hexagonal Sc₃MnGaS₇ (P6₃, No. 173) by ML-r2SCAN shifted to the HSE06 gap -> direct absorption edge (α = 10 μm⁻¹) 2.98 eV